| Crystal | Space group | Case | Theory | Mean lattice thermal conductivity with one isotope of each element at 300 K by the Boltzmann equation in r2SCAN [W/(m K)] |
|---|---|---|---|---|
| SrBeO2 | I-42d | temperature: 300 | ML-r2SCAN | 5.2 |
| orthorhombic LiBaBiS<sub>3</sub> | #62 | temperature: 300 | ML-r2SCAN+rVV10 | 1.34 |
| triclinic Na<sub>9</sub>Al<sub>4</sub>As<sub>7</sub> | #2 | temperature: 300 | ML-r2SCAN+rVV10 | 0.83 |
| triclinic YPTeSe<sub>3</sub> | #2 | - | ML-r2SCAN | 1.09 |